Estimates from a network trained on simulations for real and hypothetical materials (not calculations):

Hf3Pd25In4 (space group Pm-3m) by ML-r²SCAN -> modulus of elasticity in shear 60 GPa